Machine-learning estimates, not calculations

According to ML-predicted HSE06, the Re_C-Be_i complex in 4H-SiC (remark: shallow levels aren't counted) has a position of the +5/+4 level above the VBM of 0.37 eV.
At the estimated HSE06 level, the Ni_Si-F_i complex in silicon (remark: shallow levels aren't counted) shows a transition level above valence band (+1/0) of 0.55 eV.
At the ML-estimated HSE06 level, the O interstitial and In on the Hf sublattice side by side in HfO2 (Pca21) (remark: shallow levels aren't counted) shows a transition level above valence band (+1/-1) of 1.21 eV.
According to ML-HSE06, a single Si atom replacing Al next to the Fe_Al substitutional defect in wurtzite AlN (P63mc) (remark: shallow levels aren't counted) has a +1/0 thermodynamic level (from VBM) of 2.74 eV.
According to ML-predicted HSE06, substitutional In on the Ti site next to As occupying one Ti site in rutile (TiO2) (remark: shallow levels aren't counted) has a position of the +2/+1 level above the VBM of 0.28 eV.
According to ML-estimated HSE06, K at an interstitial site paired with As occupying one Si site at nearest-neighbour distance in low quartz (SiO2) (remark: shallow levels aren't counted) has a transition level above valence band (+2/+1) of 2.9 eV.
At the ML-estimated HSE06 level, Te occupying one C site as a nearest neighbour of the O-on-C substitution in diamond (C) (remark: shallow levels aren't counted) shows a +1/0 thermodynamic level (from VBM) of 2.62 eV.
At the ML-estimated HSE06 level, interstitial Co next to interstitial Ni in α-Al2O3 (R-3c) (remark: shallow levels aren't counted) shows a -1/-2 level relative to the VBM of 8.07 eV.